# ML estimates for known or invented materials (not simulated directly)

Calculations on La<sub>5</sub>Mn<sub>4</sub>Sn (#123) with ML-r2SCAN meta-GGA yield a current spin polarisation P of 15 %. Calculations on Ba<sub>3</sub>Sr<sub>9</sub>Ca<sub>8</sub>Cu<sub>12</sub> (#193) with ML-r2SCAN+rVV10 yield a current spin polarisation P of -5 %. Calculations on PuRu<sub>3</sub>Si<sub>2</sub> (#191) with ML-r2SCAN meta-GGA yield a current spin polarisation P of -31 %. With ML-r2SCAN meta-GGA, we obtain for MnVCo<sub>14</sub> (#65) a current spin polarisation P of 34 %. With ML-r2SCAN meta-GGA, we obtain for Mg<sub>3</sub>CrRh<sub>12</sub> (#123) a current spin polarisation P of -1 %. With ML-r2SCAN meta-GGA, we obtain for Ba<sub>4</sub>CoGe (#15) a current spin polarisation P of 9 %. Calculations on Mg<sub>2</sub>Cu<sub>9</sub>In (#166) with ML-r2SCAN meta-GGA yield a current spin polarisation P of 17 %. Calculations on NbVPd14 (P4/mmm) with ML-r2SCAN meta-GGA yield a current spin polarisation P of -9 %. Calculations on GaNb<sub>4</sub>V (#164) with ML-r2SCAN meta-GGA yield a current spin polarisation P of -1 %. With ML-r2SCAN meta-GGA, we obtain for TaTiNi4 (P-3m1) a current spin polarisation P of 9 %. With ML-r2SCAN meta-GGA, we obtain for Si2TaFe5B2 (Pnma) a current spin polarisation P of 9 %. Calculations on Au<sub>4</sub>Fe<sub>2</sub>In<sub>5</sub> (#10) with ML-r2SCAN meta-GGA yield a current spin polarisation P of 41 %. With ML-r2SCAN meta-GGA, we obtain for Ni<sub>2</sub>CoGe (#123) a current spin polarisation P of 33 %. Calculations on Sr2Ir4GeAs3 (P-4m2) with ML-r2SCAN meta-GGA yield a current spin polarisation P of 11 %. With ML-r2SCAN meta-GGA, we obtain for Y<sub>3</sub>Al<sub>10</sub>Ga<sub>4</sub>AgIr<sub>2</sub> (#194) a current spin polarisation P of 7 %. With ML-r2SCAN meta-GGA, we obtain for HoTl<sub>2</sub>V<sub>2</sub>Hg<sub>6</sub>Ru<sub>3</sub> (#160) (remark: 4f moments left out) a current spin polarisation P of 3 %.